# Properties predicted by machine learning

Formula, Symmetry, System, Functional, Electron affinity [eV]
Fe2CS(101), I-42d, from the bulk band edges, ML-HSE06, 4.46
SnGeS3(110), P21/c, from the bulk band edges, ML-HSE06, 3.55
KTaO3, R-3, "(2-1-13) surface, from the bulk band edges", ML-r2SCAN, 1.26
Mg10Sn6Ge4Sb5P15(100), P21/c, from the bulk band edges, ML-HSE06, 3.89